Output of a DFT surrogate for known or invented materials:

Ta₂OFe (#225) was studied in ML-r2SCAN, where its energy of formation equals -0.7 eV per atom.
Within ML-r2SCAN, Nb4N5 on 3C-SiC(001) is found to have an interface energy of 1.3 J/m².
Within ML-r2SCAN, ScTiRh₂SbTe (#36) is found to have a shear modulus of 55 GPa.
ScCaF₅ (#15) was studied in ML-PBE0 (remark: without LO-TO splitting), where its top optical phonon equals 559 cm⁻¹.
a K₂ZnIn₂Br₄Cl₂(001) slab (#11) was studied in ML-r2SCAN+rVV10, where its surface energy equals 0.2 J/m².
LaAgPd (P4/nmm) was studied in ML-r2SCAN, where its energy of formation equals -0.6 eV per atom.
Na3Li2HgCl9 (P-3m1) was studied in ML-r2SCAN+rVV10, where its plasma frequency equals 1.5 eV.
Mg₃SiBi₂AsCl (#11) was studied in ML-HSE06, where its electronic permittivity equals 10.
CsKRb2Ag2Cl6 (C2) was studied in ML-r2SCAN+rVV10, where its hole mass equals 3 m_e.
Within ML-r2SCAN+rVV10 with HSE06 band edges, I4/mmm La2O2Te(101) on Fm-3m ZrO2(111) is found to have a valence offset (film less substrate) of 4.4 eV.
Cs₂PrSb₄O₁₂F (#2) was studied in ML-r2SCAN+rVV10, where its shear modulus equals 28 GPa.
Ca₃YbN₂I₂ (#156) was studied in ML-HSE06, where its predicted band gap equals 1.7 eV.
amorphous Ta-Al-Ge-O (cation ratio Ta:Al:Ge = 50:36:14) was studied in ML-r2SCAN+rVV10 (remark: a learned potential made the glass), where its formation energy equals -2.9 eV/atom.
A native Ge interstitial in Ag₂HgGeTe₂Se₂ (#1) (at the allowed chemical potentials that minimize its formation energy) was studied in ML-r2SCAN+rVV10 with HSE06 band edges (remark: further charges may be stable), where its formation energy with Fermi level in mid gap equals 1.5 eV.
KNa2VMo3Se6 (P-1) was studied in ML-r2SCAN, where its mean electron mass equals 5 electron masses.
Bi4P18O51 (C2/m) was studied in ML-HSE06, where its predicted band gap equals 6.2 eV.